Predictions of a model fitted to DFT for possibly hypothetical materials:

ML-r2SCAN+rVV10 gives amorphous N62Mg38 oxide (remark: a learned potential made the glass) a tensile modulus of 53 GPa. ML-r2SCAN+rVV10 with HSE06 band edges predicts that a hexagonal zirconium diboride (10-11)/tetragonal germanium dioxide (100) stack (remark: this method failed a lab check) has a Schottky barrier height for electrons of 0.09 eV. ML-r2SCAN+rVV10 with HSE06 band edges predicts that a cubic gallium arsenide (100)/B1 lithium hydride (100) heterostructure has a valence band offset (GaAs relative to LiH) of 1.96 eV. ML-HSE gives V_Si in GeSiSe3 [P21/c] (remark: further charges may be stable) a (0/-) level relative to the valence band maximum of 0.67 eV. ML-r2SCAN+rVV10 predicts that intermetallic KBa3PbBi [P-1] has a bulk modulus B0 of 17.6 GPa. ML-r²SCAN gives Se63Ge21Ga16 glass (remark: a learned potential made the glass) a static relative permittivity of 10.6. ML-DD-RSH-CAM with spin-orbit coupling gives In3GaAl8Sb12 (indium gallium aluminum antimonide) [P1] a predicted band gap Eg of 1.29 eV. an ML model of a dielectric-dependent hybrid + SOC gives the interface of BiGaO3 with LaSc0.75Al0.25O3 on a (001) SrTiO3 substrate (remark: this method failed a lab check) a conduction band offset (LaAl0.25Sc0.75O3 relative to BiGaO3) of 2.20 eV. ML-r²SCAN gives intermetallic RhIr5 [Immm] an ωp of 9.04 eV. ML-r²SCAN predicts that intermetallic CeSc3VRu3 [P21/m] has an ωp of 2.18 eV. ML-r²SCAN predicts that an amorphous SiO2–HfO2 dielectric stack incorporating a layer of Nb–U–O with cation fractions of 75% Nb and 25% U (remark: a learned potential made the glass; this method failed a lab check; the HfO2 is largely crystalline) has a ΔVth of -0.259 V. ML-r²SCAN predicts that a (10-12) slab of TiZr2C3 (titanium zirconium carbide) [P-3m1] has an E_vac − EF of 4.19 eV. an ML model of a learned potential gives amorphous Y47Sr26La15Si12 oxide a mass density (ρ) of 4.76 g/cm³. ML-r²SCAN gives Ni3Cu4Cs16TeAs16 [P1] a formation energy of -0.55 eV atom⁻¹. ML-DD-r2SCANH with spin-orbit coupling gives Zn2Te5Pb9Se6 [Pm] a predicted band gap Eg of 0.76 eV. ML-r²SCAN gives O in Mo at 650 K a Gibbs energy of GB segregation of -2.67 eV.